Estimated by a model fitted to DFT

ML-predicted HSE06 predicts that a Pt atom occupying a Si site paired with a Sb_Si substitution in zinc-blende SiC (remark: shallow levels aren't counted) has a 0/-1 charge-state transition energy above the VBM of 1.68 eV.
ML-estimated HSE06 predicts that F occupying one O site directly beside substitutional Mo on the Hf site in polar orthorhombic HfO2 has a reaction energy gain for F_O(-1) + Mo_Hf(-3) → F_O–Mo_Hf(-4) of 1.03 eV.